These calculated values have been blurred a little, so none is exact

approximate HSE06 run on bixbyite In2O3, Ga on In's site next to Si on In's site finished: binding energy (positive if they attract) (Ga_In(+1) + Si_In(+1) → Ga_In–Si_In(+2)) = 0.9 eV